Output of a DFT surrogate for real and hypothetical materials (not simulated directly):

With ML-r2SCAN, we obtain for Ca6AlGa3As8 (calcium aluminum gallium arsenide) [Pm, monoclinic] (300 K) an isotopically pure κ_ph of 1.87 W/(m·K).

Calculations on La3AgSnSe7 (lanthanum silver tin selenide) [P63, hexagonal] with ML-r²SCAN+rVV10 yield a mean κ_lat at 300 K with no phonon–isotope scattering (r2SCAN phonon BTE) of 1.19 W/(m·K).

Calculations on Ba9Hf3Te10Se5 [C2/m] (at 300 K) with ML-r2SCAN yield an isotopically pure κ_ph of 0.97 W/(m·K).

Calculations on BeSi2Sb2 [I-4, tetragonal] (300 K) with ML-r²SCAN+rVV10 yield an isotopically pure κ_ph of 55 W/(m·K).

With ML-r2SCAN, we obtain for K3AsOS3 [Cmc21] (at 300 K) an isotopically pure κ_ph of 0.63 W/(m·K).

Calculations on Sr8MnZn2P5F9 [P1, triclinic] (300 K) with ML-r²SCAN+rVV10 yield an isotopically pure κ_ph of 2.63 W/(m·K).

With ML-r²SCAN+U, we obtain for BaSr2CoO5 [I4/mcm] (at 300 K) an isotopically pure κ_ph of 1.88 W/(m·K).

With ML-r²SCAN+rVV10, we obtain for CaKP (calcium potassium phosphide) [P63/mmc, hexagonal] (300 K) an isotopically pure κ_ph of 2.28 W/(m·K).

Calculations on Be2SnSiSb4 [I-4] with ML-r2SCAN yield a mean κ_lat at 300 K with no phonon–isotope scattering (r2SCAN phonon BTE) of 29.3 W/(m·K).

With ML-r²SCAN+rVV10, we obtain for ThAg2As2 (thorium silver arsenide) [P-3m1, trigonal] (300 K) an isotopically pure κ_ph of 2.19 W/(m·K).

With ML-r2SCAN, we obtain for Gd3CuSnS7 (gadolinium copper tin sulfide) [P63, hexagonal] (temperature: 300) a mean κ_lat at 300 K with no phonon–isotope scattering (r2SCAN phonon BTE) of 1.24 W/(m·K).

Calculations on CaTe4As3Ru4 [P21/c, monoclinic] with ML-r²SCAN+rVV10 yield a mean κ_lat at 300 K with no phonon–isotope scattering (r2SCAN phonon BTE) of 3.5 W/(m·K).

Calculations on CuBe2GaS4 (copper beryllium gallium sulfide) [I-4, tetragonal] (temperature: 300) with ML-r2SCAN yield a mean κ_lat at 300 K with no phonon–isotope scattering (r2SCAN phonon BTE) of 18.2 W/(m·K).

Calculations on K3Sn2 [P43212] (at 300 K) with ML-r2SCAN yield an isotopically pure κ_ph of 0.40 W/(m·K).

Calculations on BaSr2Ag6Sb6O21 [P21, monoclinic] (300 K) with ML-r2SCAN yield an isotopically pure κ_ph of 1.10 W/(m·K).

Calculations on Sn2NiF6 [Cmce] (at 300 K) with ML-r2SCAN yield an isotopically pure κ_ph of 1.11 W/(m·K).